Neural-network predictions for possibly hypothetical materials.

Q: What does ML-r2SCAN+rVV10 give for Zn₃In₄HgSb₄Te₄ in R3m, rhombohedral?
A: The modulus of rigidity (G) is 21.1 GPa.

Task: estimate the ML-HSE06 hybrid DFT result for P_{Si} in SiO₂ in R3̄m, rhombohedral (remark: further charges may be stable).
Answer: donor level (+/0) above Ev 5.72 eV

Task: estimate the ML model of a learned potential result for melt-quenched amorphous Ge₂₇As₅S₆₈ (at.%).
Answer: ρ 2.42 g cm⁻³

Q: What does ML-r2SCAN meta-GGA give for a (201̄)-oriented surface of MoW₄ in C2/m, monoclinic?
A: The surface energy γ is 3.63 J/m^2.